These calculated values have been blurred a little, so none is exact

- 3C-SiC (F-43m), H interstitial directly beside an empty Si lattice site: approximate HSE06 (remark: v_Si–H_i can rearrange into a lower defect; v_Si can rearrange into a lower defect) binding energy with pair and constituents neutral 4.56 eV